ML-r2SCAN gives a film of Zr₂Si on AlGaSb₂ (110) a specific interface energy γi of 0.75 J/m².
ML-r2SCAN gives Yb3Ge5 on β-Ga2O3(100) a specific interface energy γi of -2.57 J/m².
ML-r2SCAN gives a film of MgRh on ZnO (0001) a specific interface energy γi of 0.00 J/m².
ML-r2SCAN gives a film of AuCu₃ on GaN (0001) a specific interface energy γi of 1.50 J/m².
ML-r2SCAN gives TiPt3 on Si(111), with segregated S a specific interface energy γi of 0.00 J/m².
ML-r2SCAN gives SrVO3 on 3C-SiC(001) a specific interface energy γi of -1.21 J/m².
ML-r2SCAN predicts that a film of PtSi on ZnS (110) has a specific interface energy γi of 1.13 J/m².
ML-r2SCAN predicts that WSi2 on InAlAs2(001) has a specific interface energy γi of 2.03 J/m².
ML-r2SCAN predicts that a film of PtTe₂ on diamond (100) has a specific interface energy γi of 4.34 J/m².
ML-r2SCAN predicts that NbPt2 on diamond(001) has a specific interface energy γi of 4.46 J/m².
ML-r2SCAN gives a film of TaPt₃ on GaN (0001) a specific interface energy γi of 1.76 J/m².
ML-r2SCAN predicts that Ca2In on InGaAs2(110) has a specific interface energy γi of -1.04 J/m².